Calculated results with some random noise added

Formula & Symmetry & System & Functional & Remark & Result \\
\hline
MgO & Fm-3m & nitrogen at an oxygen site & approximate HSE06 & - & +1/0 ionization level above the VBM 0.69 eV \\
Si3N4 & - & Au interstitial, q = +1, β-phase & approximate HSE06 & - & hopping barrier for long-range diffusion (along [0 0 1]) 0.19 eV \\
beta-Ga2O3 & C2/m & In in place of one Ga atom paired with a Sn_Ga substitution & approximate HSE06 & - & fixed-charge binding energy for In_Ga(0) + Sn_Ga(+1) → In_Ga–Sn_Ga(+1) 0.57 eV \\
tungstenite (WS2) & P63/mmc & nearest-neighbour pair of the N-on-S substitution and one N atom in place of a host S atom & approximate HSE06 & N_S–N_S(-1) has its parts in two layers; N_S–N_S(-2) has its parts in two layers & transition level below conduction band (-1/-2) 1.13 eV \\
m-HfO2 & - & Ca in place of one Hf atom paired with Lu in place of one Hf atom & approximate HSE06 & the host may rearrange around Ca_Hf–Lu_Hf(+1); the host may rearrange around Ca_Hf–Lu_Hf(0) & ε(+1/0) above the valence band maximum 0.05 eV \\
Sc2O3 & - & +4 state of the Zr interstitial, bixbyite & approximate HSE06 & - & diffusion barrier (in all three dimensions) 2.81 eV \\
diamond cubic Si & - & Sn on Si's site next to Zn on Si's site & approximate HSE06 & - & transition level above valence band (0/-1) 0.45 eV \\
wurtzite AlN & - & C on N's site next to Zr on Al's site & approximate HSE06 & - & binding energy (Fermi level at mid-gap) 0.83 eV \\
hexagonal La2O3 & - & extra H atom between lattice sites paired with a single O vacancy at nearest-neighbour distance & approximate HSE06 & the atom fills the vacancy & energy released by the reaction v_O(+2) + H_i(-1) → v_O–H_i(+1) 1.83 eV \\
hexagonal GaN & - & complex of a single As atom replacing N and Mn occupying one Ga site at nearest-neighbour separation & approximate HSE06 & - & E(0/-1) − E_VBM 2.05 eV \\
zinc-blende GaAs & - & first-neighbour pair formed by the H interstitial and a single C atom replacing As & approximate HSE06 & - & binding energy with pair and constituents neutral 2.93 eV \\
baddeleyite (ZrO2) & - & Ga in place of one Zr atom next to Mg in place of one Zr atom & approximate HSE06 & the host may rearrange around Ga_Zr–Mg_Zr(-1) & binding energy of the pair in charge state -1 1.13 eV \\